Every entry in this file is a machine-learned estimate of what the listed functional would return, not a calculated or measured result. Some random noise has been added.

For Bi on Si's site next to interstitial Pd in zinc-blende SiGe (F-43m, an ordered alloy), surrogate HSE gives the pair binding energy (neutral defects, > 0 is attractive) as 0.2 eV.
We report the surrogate HSE binding energy (positive if they attract) (between neutral defects) for S on O's site next to interstitial Ni in MgO (Fm-3m) as 0.77 eV.
Entry for the Cl interstitial attached to the vacancy-dopant cluster MgV in diamond-cubic germanium (Fd$\bar{3}$m, cubic): surrogate HSE attachment energy (one extra neutral interstitial joining a neutral cluster, positive if bound) = 2.89 eV.
In this work, the binding energy (positive if they attract) (between neutral defects) for the (Co_i + Ge_Si) complex in silicon at the surrogate HSE level is about -0.1 eV.
The surrogate r²SCAN number for the relaxed work of separation of MgF₂(100) covered first with 14.3 B atoms per square nanometre and then with Ga(010) (remark: not checked against measurements) is 0.1 J m⁻².
Surrogate r²SCAN+rVV10 work of separation (relaxed, with the impurity staying on whichever surface gives the lower energy) for the Mo(110)/LaScO₃(001) interface with 1.00 ML of O (remark: this method failed a lab check: a work of adhesion's change between two substrates): about 1.4 J m⁻².
The predicted association energy for neutral defects (isolated defects minus complex) for Pd on Ge's site next to Pt on Ge's site in diamond-cubic Ge (Fd-3m), using surrogate HSE, is about 0.31 eV.
This section concerns Zn on the Ge site complexed with the S interstitial in zinc blende GeSi (long-range-ordered alloy), whose complex binding energy (neutral pair from neutral constituents, > 0 is attractive) in surrogate HSE is 1.6 eV.
For a cluster of four Te substituted next to a vacancy in diamond-cubic Ge (Fd-3m) with Na at an interstitial site attached (remark: all defects neutral), surrogate HSE gives the interstitial trapping energy as 0.5 eV.
The entry for a cobalt–boron defect pair (Co$_\text{Ge}$–B$_\text{i}$) in zinc-blende SiGe (F$\bar{4}$3m, ordered alloy) records the surrogate HSE association energy (neutral defects, energy cost of separating the pair) as 3.1 eV.
Modelling the Mg(0001)-on-LiF(110) interface carrying 1.0e15 atoms/cm² of O (remark: this method failed a lab check: a work of adhesion's change between two substrates) with surrogate r²SCAN+rVV10, one finds that the relaxed separation energy per unit area is 1.2 J m⁻².
The surrogate HSE binding energy (positive if they attract) (between neutral defects) for interstitial S next to interstitial Sc in cubic BAs (F-43m) is 2.1 eV.
Our surrogate r²SCAN estimate of the bulk-to-interface segregation energy for one Zn atom in an interstitial position sitting between the Nb₅Si₃ film and the Ge(111) surface (remark: an idealized interface) is about -2.07 eV.
The value we adopt for the surrogate r²SCAN segregation energy per atom (most stable interface position minus a position inside the semiconductor) of the LaSi₂ (ThSi2 type)/SiGe(001) interface with the Cl_i defect (remark: an idealized interface) is about -3.7 eV.
We consider an interface holding B at 4.5 atoms per nm² between Co(0001) and N-ended MoN(112̄0) (remark: not checked against measurements), for which the surrogate r²SCAN film-substrate work of separation (including relaxation, with the impurity remaining on the surface where it is more stable) is 3.0 J m⁻².
In this work, the complex binding energy (neutral defects, energy released on pairing) for Bi on Ge's site next to Cl on Ge's site in diamond-cubic Ge (Fd-3m) at the surrogate HSE level is 1.67 eV.
The surrogate r²SCAN data give the interface segregation energy (lowest-energy interface site minus semiconductor bulk site) for one Sc atom in an interstitial position at the boundary between Si(001) and a film of a-Sc₀.₉Al₀.₁O₁.₅ (remark: an idealized interface; a learned potential made the glass) as -3.4 eV.
Going by surrogate r²SCAN+rVV10, the relaxed separation energy per unit area for the Ru(0001)/baddeleyite-structured HfO₂(001) interface after the addition of 13.9 Cl atoms per square nanometre (remark: this method failed a lab check: a work of adhesion's change between two substrates) should be about 0.63 J m⁻².
